Surrogate-model predictions

When P6/mmm HfB2(10-11) on Pm-3m ScAl3(110) is calculated with surrogate r2SCAN+rVV10, the work per unit area to separate the interface into two free surfaces is 3.01 J/m². When orthorhombic Ta5B6(111) grown on cubic BaSnO3(100) is calculated with surrogate r2SCAN+rVV10 (remark: this method failed a lab check: work of separation), the work per unit area to separate the interface into two free surfaces is 2.49 J/m². We ran surrogate r2SCAN+rVV10 on cubic YIr2(100) grown on TaN(10-11) (P-62m) and found that its work per unit area to separate the interface into two free surfaces is 3.48 J/m². When α-ThSiO4(100) grown on orthorhombic LiC(101) is calculated with surrogate r2SCAN+rVV10, the work per unit area to separate the interface into two free surfaces is 0.59 J/m². We ran surrogate r2SCAN+rVV10 on orthorhombic Ag3PS4(010) grown on hexagonal SrAgP(0001) and found that its work per unit area to separate the interface into two free surfaces is 0.9 J/m². We ran surrogate r2SCAN+rVV10 on Heusler Co2FeGa(111) grown on cubic Cs2GeF6(111) (remark: this method failed a lab check: work of separation) and found that its work per unit area to separate the interface into two free surfaces is 0.31 J/m². We ran surrogate r2SCAN+rVV10 on cubic LaMg2(100) grown on L12 ScRh3(100) and found that its work per unit area to separate the interface into two free surfaces is 3.85 J/m². We ran surrogate r2SCAN+rVV10 on hexagonal Ho(10-10) grown on cubic CaO(100) (remark: this method failed a lab check: work of separation) and found that its work per unit area to separate the interface into two free surfaces is 1.09 J/m². We ran surrogate r2SCAN+rVV10 on CuZn(110)/graphite-structured C(0001) (remark: this method failed its lab check) and found that its reversible work per unit area to separate the interface into two free surfaces is 0.36 J/m². When bcc Ta(100) grown on tetragonal Nb5Si3(110) is calculated with surrogate r2SCAN+rVV10, the work per unit area to separate the interface into two free surfaces is 4.28 J/m². When Pbam Ru5Si3(010) on I4/mmm NbGa3(001) is calculated with surrogate r2SCAN+rVV10, the work per unit area to separate the interface into two free surfaces is 3.78 J/m². When Cmcm TiSi2(010) on P63/mmc MnBi(10-10) is calculated with surrogate r2SCAN+rVV10, the work per unit area to separate the interface into two free surfaces is 1.75 J/m². When Pb(001) on TiN(001) (rock salt structure) is calculated with surrogate r2SCAN+rVV10 (remark: this method has passed no lab check, and failed one on pairs that react), the reversible work per unit area to separate the interface into two free surfaces is 0.8 J/m². When fcc Ag(100) grown on tetragonal Ti5Si4(001) is calculated with surrogate r2SCAN+rVV10, the work per unit area to separate the interface into two free surfaces is 2.48 J/m². We ran surrogate r2SCAN+rVV10 on Im-3m Fe(110) on Fm-3m SrTe(100) (remark: this method failed a lab check: work of separation) and found that its work per unit area to separate the interface into two free surfaces is 1.13 J/m². When cubic YB6(111) grown on hexagonal Cr2AlC(0001) is calculated with surrogate r2SCAN+rVV10, the work per unit area to separate the interface into two free surfaces is 4.72 J/m². When I4/mcm Hf2Ge(101) on I4/mmm TiH2(101) is calculated with surrogate r2SCAN+rVV10, the work per unit area to separate the interface into two free surfaces is 2.27 J/m². When P63/mmc Zr(0001) on P42/mnm CrO2(100) is calculated with surrogate r2SCAN+rVV10, the work per unit area to separate the interface into two free surfaces is 5.29 J/m². We ran surrogate r2SCAN+rVV10 on P63/mmc MnSb(10-10) on P-3m1 PtTe2(0001) and found that its work per unit area to separate the interface into two free surfaces is 0.46 J/m². We ran surrogate r2SCAN+rVV10 on cubic V3Sb(100) grown on rhombohedral AlF3(01-12) (remark: this method failed a lab check: work of separation) and found that its work per unit area to separate the interface into two free surfaces is 1.17 J/m². When L10 MnPt(001) grown on cubic ZrRh3(100) is calculated with surrogate r2SCAN+rVV10, the work per unit area to separate the interface into two free surfaces is 5.54 J/m². When bcc K(100) grown on tetragonal Ti2N(110) is calculated with surrogate r2SCAN+rVV10, the work per unit area to separate the interface into two free surfaces is 0.88 J/m². We ran surrogate r2SCAN+rVV10 on body-centered tetragonal In(110) grown on TiSi2(111) (Fddd) and found that its work per unit area to separate the interface into two free surfaces is 1.31 J/m². When orthorhombic Cu2GeTe3(101) grown on bcc V(110) is calculated with surrogate r2SCAN+rVV10, the work per unit area to separate the interface into two free surfaces is 2.84 J/m².